Approximate values: calculated results with some random noise added.

For vacancy-mediated Ca diffusion on the In sublattice in bixbyite indium sesquioxide (net charge -4) (remark: The guest and the vacancy have formal charges of one sign, so they may repel, and be kept together only by the definition), we find the approximate HSE06 highest solute-jump saddle-point energy Esp to be about 2.61 eV.
Modelling vacancy-mediated Cu diffusion on the Au sublattice in fcc gold with approximate r²SCAN, one finds that the highest solute-jump saddle-point energy Esp is about 0.30 eV.
Question: For S migration by the vacancy mechanism in SnO (P4/nmm, tetragonal, on O's site, paired with a vacancy of O, charge 0) (remark: The lowest form's or the saddle's largest moves, in the smaller cell and then in HSE06, add up to over 0.8 Å, so HSE06's value is less sure), what is the highest solute-jump saddle-point energy Esp in approximate HSE06? Answer: 0.59 eV.
In this work, the highest solute-jump saddle-point energy Esp for vacancy-mediated Zn diffusion on the Ca sublattice in fluorite-type calcium difluoride (doubly negative) at the approximate HSE06 level is about 0.87 eV.
With approximate r²SCAN, the highest solute-jump saddle-point energy Esp for Pd migration by the vacancy mechanism in Ti (P63/mmc, hcp, on Ti's site, paired with a vacancy of Ti) is about 0.4 eV.
Within approximate HSE06, the highest solute-jump saddle-point energy Esp for vacancy-mediated Zr diffusion on the Al sublattice in corundum aluminium oxide (doubly negative) comes to 2.2 eV.
Applied to Zr migration by the vacancy mechanism in HfO2 (P21/c, monoclinic, on Hf's site, paired with a vacancy of Hf, charge -4), approximate r²SCAN gives the highest solute-jump saddle-point energy Esp as 2.60 eV.
At the approximate r²SCAN level, the highest solute-jump saddle-point energy Esp for vacancy-mediated N diffusion on the As sublattice in zinc-blende gallium(III) arsenide (singly positive) is 2.9 eV.
The predicted highest solute-jump saddle-point energy Esp for C migration by the vacancy mechanism in BN (F-43m, zinc-blende, on N's site, paired with a vacancy of N, charge 0), using approximate HSE06, is 6.5 eV.
The highest solute-jump saddle-point energy Esp obtained with approximate r²SCAN for vacancy-mediated Nb diffusion on the Ni sublattice in orthorhombic nickel monosilicide is about 0.93 eV.
Note that the approximate r²SCAN highest solute-jump saddle-point energy Esp for vacancy-mediated Cl diffusion on the O sublattice in rutile stannic oxide (triply positive) is about 1.51 eV.
If you need the highest solute-jump saddle-point energy Esp for vacancy-mediated Si diffusion on the In sublattice in bixbyite indium sesquioxide (doubly negative), approximate HSE06 gives 2.42 eV.
Evaluating the highest solute-jump saddle-point energy Esp for vacancy-mediated Pd diffusion on the Ta sublattice in WC-type tantalum mononitride with approximate r²SCAN gives 2.11 eV.
System: Sc migration by the vacancy mechanism in ZnSe (F-43m, zinc-blende, on Zn's site, paired with a vacancy of Zn, charge -1); functional: approximate r²SCAN; highest solute-jump saddle-point energy Esp: 0.36 eV.
